ML estimates for materials that may not exist

Calculations on a $\mathrm{N_{i}}$ center in trigonal Sr$_6$N$_3$I$_2$Cl [No. 164] with ML-DD-RSH-CAM (remark: further charges may be stable) yield a transition level above valence band (+1/0) of 2.05 eV.
Calculations on triclinic TaOF$_3$ [No. 1] with ML-r2SCAN+rVV10 yield a mean electron effective mass of 1.51 m_e.